ML-r²SCAN gives the Au_Ni–Ni_Au double antisite in NiAu2Zn (Fm-3m) (charge: 0) a formation energy of a close antisite pair of 0.10 eV. ML-r²SCAN+rVV10 gives the (010) surface of Bi2CuAlS5 (Pnma) an E_surf of 0.50 J m-2. ML-HSE predicts that Y7Sc17Al7GaO8 (P-3m1) has an estimated band gap of 0.00 eV. an ML model of the study of adsorption in HSE06+D4 (starting from r²SCAN's structures) gives the (310) face of Er4Co3Si8Rh9 (F222) a ΔE_ads(CH3) at the HSE06-D4 level of -0.07 eV.